ML-HSE06 + spin-orbit coupling gives the In$_{0.125}$Ga$_{0.875}$As$_{0.125}$Sb$_{0.875}$–Al$_{0.9375}$Ga$_{0.0625}$As$_{0.375}$Sb$_{0.625}$ heterointerface on GaSb(001) (remark: this method failed a lab check) a conduction band offset ΔE$_{c}$ (positive if lower in In$_{0.125}$Ga$_{0.875}$As$_{0.125}$Sb$_{0.875}$) of 0.4 eV. ML-DFT (r2SCAN) predicts that chlorine in aluminum at 600 K has a ΔG$_{seg}$ at grain boundaries of -1.4 eV. ML-hybrid DFT (HSE06) gives a-Sr$_{0.64}$Si$_{0.22}$Al$_{0.14}$O$_{1.29}$ (remark: a learned potential made the glass) a predicted band gap (tail states included) of 4.7 eV. ML-DFT (r2SCAN) predicts that Sc3Al in Immm has an ω$_{p}$ of 3.0 eV. ML-DFT (r2SCAN) predicts that the (0001) surface of La2Fe3Ge in R-3m has a surface energy σ of 1.0 J/m². ML-DFT (r2SCAN) gives Nb at infinite dilution in Se in No. 225 a solution energy relative to the elemental solute of -1.9 eV. ML-DFT (r2SCAN) gives an amorphous SiO$_{2}$/HfO$_{2}$ stack with an oxide layer whose cations are 75% terbium and 25% tungsten (remark: a learned potential made the glass; this method failed a lab check; the HfO2 is largely crystalline) a threshold-voltage change (ΔV$_{TH}$) of -0.29 V. ML-r2SCAN+rVV10 gives a-Sn$_{0.65}$Si$_{0.35}$O$_{2}$ (remark: a learned potential made the glass) a Young's modulus of 91 GPa. an ML model of a learned potential gives amorphous Si73Sr27 oxynitride with 29% N a mass density of 3.2 g/cc. an ML model of a dielectric-dependent hybrid + spin-orbit coupling gives the AgSbO$_{3}$–Ba$_{0.5}$Sr$_{0.5}$Hf$_{0.25}$Sn$_{0.75}$O$_{3}$ heterointerface on Ba$_{0.5}$Pb$_{0.5}$TiO$_{3}$(001) (remark: this method failed a lab check) a valence band offset ΔE$_{v}$ (positive if lower in Ba$_{0.5}$Sr$_{0.5}$Hf$_{0.25}$Sn$_{0.75}$O$_{3}$) of 1.2 eV. ML-DFT (r2SCAN) gives Cd$_{2}$TlMo$_{3}$Se$_{8}$ in No. 166 (remark: without LO-TO splitting) an ω$_{max}$(Γ) of 255 1/cm. ML-DFT (r2SCAN) gives Ti$_{2}$GeFe in No. 123 an incompressibility of 134 GPa. ML-r2SCAN with HSE06 band edges gives the GaAs(110)/LaGa$_{2}$ interface (remark: this method failed a lab check) a Schottky barrier height for electrons of 0.5 eV. ML-r2SCAN, quasi-harmonic to first order gives Gd$_{12}$ZnFe$_{2}$Au$_{9}$ in No. 162 an α$_{V}$/3 at room temperature (r2SCAN) of 13 10⁻⁶/K. ML-DFT (r2SCAN) gives ScPd$_{4}$Ga in No. 12 an incompressibility of 151 GPa. ML-r2SCAN+rVV10 gives cubic ZnS(110) on TiSb$_{2}$(101), fit 2 (remark: this method failed a lab check) an ideal work of separation of 0.7 J/m². ML-r2SCAN+rVV10 with HSE06 band edges gives the SrO$_{2}$(001)/Ag$_{2}$SiS$_{3}$(001) interface a valence band offset ΔE$_{v}$ (positive if lower in Ag$_{2}$SiS$_{3}$) of -0.5 eV. ML-DFT (r2SCAN) predicts that Ni and Pd on each other's sites in ScNi2Pd in Pnma (charge: 0) has an antisite pair formation energy (nearby sites) of 0.1 eV. ML-r2SCAN, quasi-harmonic to first order predicts that Ba$_{3}$GeO$_{5}$ in No. 160 has an α$_{V}$/3 at room temperature (r2SCAN) of 12 10⁻⁶/K. ML-HSE06 on a learned potential's paths predicts that O migration by the vacancy mechanism in Ca2YAlO5 in P63/mmc (charge: -2, path: the easiest) has a migration barrier E$_{m}$ of 0.7 eV. ML-rev-vdW-DF2 gives GaOF in No. 62 an enthalpy of formation of -2.3 eV/atom. ML-hybrid DFT (HSE06) gives TlZn21Cd3In7P24 in I-4m2 a predicted band gap E$_{g}$ of 1.2 eV. ML-HSE06, on the structure from r2SCAN predicts that Sr$_{2}$HfZrO$_{6}$ in No. 225 has an optical dielectric constant ε$_{∞}$ calculated with HSE06 of 3.9. ML-r2SCAN+rVV10 with HSE06 band edges predicts that the In$_{2}$S$_{3}$(001)/LiBr(100) interface, fit 2 has a valence band offset ΔE$_{v}$ (positive if lower in LiBr) of 0.6 eV.